ML estimates for known or invented materials.

an ML model of a dielectric-dependent hybrid + SOC run on interface of NaSbO3 with CaTiO3, coherently strained to (001)-oriented Sr0.5Pb0.5TiO3 (remark: this method failed a lab check) finished: CBM of CaTiO3 relative to NaSbO3 = 1.42 eV